Machine-learning estimates, not calculations

Calculations on Mg occupying one Ga site as a nearest neighbour of W at a site normally held by In in crystalline InGaZnO4, with Ga and Zn ordered in rows with ML-estimated HSE06 yield a pair binding energy (Mg_Ga(-1) + W_In(+1) → Mg_Ga–W_In(0)) of 0.35 eV.
Calculations on Be in place of one Zr atom paired with Mn on the Zr site in HfZrO4 [Pc] (an ordered alloy) with ML-predicted HSE06 yield a binding energy (positive if they attract) (Be_Zr(-2) + Mn_Zr(0) → Be_Zr–Mn_Zr(-2)) of 0.34 eV.
With surrogate HSE06, we obtain for a complex of Ag substituting for B and interstitial H in c-BN a charge-neutral pair binding energy of 4.96 eV.
Calculations on an extra Co atom between lattice sites with the C_i defect as its nearest neighbour in rutile SnO2 [P42/mnm] with estimated HSE06 yield an energy released by the reaction C_i(+2) + Co_i(+1) + e⁻ → C_i–Co_i(+2) of 0.67 eV.
With estimated HSE06, we obtain for an extra Cr atom between lattice sites directly beside As occupying one Si site in 3C-SiC a binding energy associated with As_Si(+1) + Cr_i(0) → As_Si–Cr_i(+1) of 0.16 eV.
With surrogate HSE06, we obtain for a nearest-neighbor pair of phosphorus at an oxygen site and lanthanum on the hafnium site in monoclinic HfO2 an energy gain upon La_Hf(-1) + P_O(+1) → La_Hf–P_O(0) of 0.84 eV.
Calculations on the nearest-neighbour pair of an extra Cu atom between lattice sites and one Si atom in place of a host B atom in zinc-blende BAs with ML-predicted HSE06 yield a complex binding energy with E_F at the valence band's top of -0.37 eV.
With ML-HSE06, we obtain for substitutional Cl on the O sublattice beside Ba substituting for Zr in monoclinic ZrO2 a binding energy (positive if they attract) (Ba_Zr(-2) + Cl_O(0) → Ba_Zr–Cl_O(-2)) of 0.89 eV.
With ML-HSE06, we obtain for a complex of scandium at an aluminum site and the aluminum vacancy in θ-Al2O3 [C2/m] an energy gain upon Sc_Al(0) + v_Al(-1) → Sc_Al–v_Al(-1) of 0.08 eV.
Calculations on P on the Si sublattice adjacent to one Mn atom in place of a host Si atom in silicon with ML-estimated HSE06 yield a complex binding energy with E_F at the valence band's top of 0.02 eV.
With ML-HSE06, we obtain for a Be atom at an interstitial site beside a F atom occupying an O site in anatase (TiO2) an energy gain upon F_O(+1) + Be_i(+2) → F_O–Be_i(+3) of -0.23 eV.
Calculations on the 1NN complex of one P atom in place of a host N atom with the Na-on-Ga substitution in wurtzite GaN [P63mc] with ML-estimated HSE06 yield a binding energy for Na_Ga(+1) + P_N(+1) + 3 h⁺ → Na_Ga–P_N(+5) of 3.7 eV.
Calculations on Nb on Si's site next to Nb on Si's site in α-quartz SiO2 [P3221] with ML-estimated HSE06 yield a binding energy (positive if they attract) (Nb_Si(0) + Nb_Si(0) → Nb_Si–Nb_Si(0)) of 1.1 eV.
With estimated HSE06, we obtain for substitutional Ga on the Si site as a nearest neighbour of a single S atom replacing N in β-Si3N4 an equilibrium binding energy at the conduction band's bottom of -0.53 eV.
With surrogate HSE06, we obtain for silver on the silicon site paired with a vacant hafnium site in zircon-type HfSiO4 a complex binding energy with E_F at the valence band's top of 1.29 eV.
With surrogate HSE06, we obtain for C on N's site next to Cl on N's site in wurtzite AlN [P63mc] a binding energy (positive if they attract) (between neutral defects) of 3.82 eV.
With ML-predicted HSE06, we obtain for Fe on Al's site next to interstitial C in rhombohedral LaAlO3 [R-3c] a binding energy of the complex formed via Fe_Al(0) + C_i(+1) → Fe_Al–C_i(+1) of 0.55 eV.
With ML-estimated HSE06, we obtain for the Pd_Ge substitutional defect paired with Sb at a site normally held by Ge at nearest-neighbour distance in germanium an association energy for Pd_Ge(0) + Sb_Ge(+1) → Pd_Ge–Sb_Ge(+1) of 0.27 eV.
Calculations on the N-on-Si substitution in the first coordination shell of Ga occupying one Ge site in SiGe, ordered as zinc blende (the real alloy is random) with ML-estimated HSE06 yield a charge-neutral pair binding energy of 1.34 eV.
Calculations on Si in place of one O atom paired with a Ni_i interstitial in quartz-type GeO2 with ML-predicted HSE06 yield a binding energy for Si_O(-2) + Ni_i(0) → Si_O–Ni_i(-2) of 1.33 eV.
With ML-predicted HSE06, we obtain for one K atom in place of a host In atom and Mo on the In sublattice on neighbouring sites in bixbyite In2O3 [Ia-3] a pair binding energy at total charge +1 of 2.47 eV.
With ML-predicted HSE06, we obtain for the As_Ca substitutional defect and Ba on the Ca sublattice on neighbouring sites in fluorite CaF2 a binding energy (positive if they attract) (As_Ca(-1) + Ba_Ca(0) → As_Ca–Ba_Ca(-1)) of 0.3 eV.
Calculations on a Na atom at an interstitial site next to a Ni interstitial in diamond with ML-HSE06 yield a complex binding energy with E_F at the valence band's top of -0.88 eV.
With estimated HSE06, we obtain for C replacing an O atom next to the La vacancy in hexagonal La2O3 [P-3m1] a binding energy when E_F lies at the conduction band's bottom of -0.99 eV.